Surrogate-model predictions for materials that may not exist (not calculations)

[ML-r²SCANh] ZnZrN2 in Cmmm: static k value = 32.6
[ML-r²SCAN+rVV10] orthorhombic K2MgZnHgSe4 in #60, (010) slab: ionization energy = 4.24 eV
[ML-r²SCAN+rVV10 with HSE06 band edges] monoclinic ZrI2 in #11, sulfur substituting for iodine (S_I) (remark: further charges may be stable): acceptor ionization energy (−1/0) = 0.49 eV
[ML-HSE06 + SOC] AlAs0.5625P0.4375/aluminum arsenide heterojunction, (001) orientation, at the in-plane lattice constant of InP (remark: this method failed a lab check): valence band offset (AlAs0.5625P0.4375 relative to AlAs) = -0.08 eV
[ML-r²SCAN] orthorhombic MgSiAs2 in #33, (110) slab: ionization energy = 5.24 eV
[ML-r²SCAN] monoclinic Ba3Fe6Si2O16 in #5, (110) slab: surface energy per unit area = 0.92 J/m2
[ML-r²SCAN] (Gd,Po)Ox-inserted amorphous SiO2/HfO2 (inserted cations: 75% Gd, 25% Po) (remark: a learned potential made the glass; this method failed a lab check; the HfO2 is largely crystalline): Vt shift = -0.723 V
[ML-r²SCAN+rVV10 with HSE06 band edges] cadmium tin phosphide (100) contacted by platinum diselenide (0001) (remark: this method failed a lab check): φBn = 0.54 eV
[ML-r²SCAN] triclinic Y16Tl7In7Sb2O48 in #2: predicted bandgap = 1.38 eV
[ML-HSEsol] cubic Li3V3Sb5 in #215: predicted bandgap = 0.13 eV
[ML-r²SCAN] cubic Fe4TbPt in #216 (remark: 4f levels left out): predicted bandgap = 0.00 eV
[ML-r²SCAN] orthorhombic W5Mo6Cr in #71: E_form = 0.07 eV/atom
[ML-r²SCAN+rVV10] LiC(101)/Ba3P2O8(0001) interface (remark: this method failed a lab check): interface separation energy = 0.53 J/m2
[ML-r²SCAN, without spin-orbit coupling, over all directions] orthorhombic BaY2S4 in #62: electron effective mass = 0.53 m₀
[ML-r²SCAN+rVV10] silver bromide (100)/barium stannate (110) interface, coincidence cell 2 (remark: this method failed a lab check): interface separation energy = 0.86 J/m2
[ML-r²SCAN+rVV10] monoclinic Ag3TaTe4 in #6, (001) slab: ionization energy = 4.98 eV
[ML-BEEF-vdW, on RPBE's structures] orthorhombic Ta2Be2Au in #65, (010) slab: BEEF-vdW hydrogen adsorption energy E_ads = -0.67 eV
[ML-r²SCAN] monoclinic Rb6Sc3In5Ga4F36 in #12: E_form = -3.13 eV/atom
[ML-r²SCAN+rVV10] amorphous Sb0.59Ge0.25Al0.09S0.07 (remark: a learned potential made the glass): per-atom formation energy = 0.01 eV/atom
[ML-r²SCAN] Ge in Cu at 450 K: grain boundary segregation free energy = -0.40 eV
[ML-HSE] tetragonal Hf9Zr3Te16S8 in #83: predicted bandgap = 0.27 eV
[ML-r²SCAN] orthorhombic PdNi2Zn8 in #71: predicted bandgap = 0.00 eV
[ML-r²SCAN] Mg2SeO in R-3m, (10-14) surface, from the bulk band edges: ionization energy = 4.69 eV
[ML-r²SCAN+U] CaZnCo(PO4)2 in P-1, neutral O vacancy, O-rich: formation energy = 4.80 eV
[ML-HSE06 with spin-orbit coupling where it matters, over all directions] Ge6TiO8 in C2: electron effective mass = 2.43 m₀
[ML-HSE] monoclinic Sn2Ta2O9 in #15: predicted bandgap = 4.49 eV
[ML-r²SCAN+rVV10 on a learned potential's paths] cubic HgCd3Te4 in #215, cadmium interstitial migration, ion charge: 2, path: the easiest: migration barrier Em = 0.58 eV
[ML-r²SCAN+rVV10] zirconium carbide (100)/single-layer zirconium trisulfide junction: unrelaxed work of separation W_sep = 0.58 J/m2
[ML-HSE] cubic Al2Zn2CrPS5 in #216, zinc antisite on the chromium site (Zn_Cr) (remark: further charges may be stable): donor level (0/+1) above Ev = 0.15 eV
[ML-r²SCAN] triclinic LuYO3 in #2: E_form = -3.83 eV/atom
[ML-r²SCAN+rVV10 with HSE06 band edges] P-3m1 MgBr2(0001) on I-42d CuScS2(110): valence band offset (MgBr2 relative to CuScS2) = -2.20 eV
[ML-r²SCAN+U] orthorhombic Mg4Cr3Si8MoO24 in #61: effective mass of holes = 21.1 m₀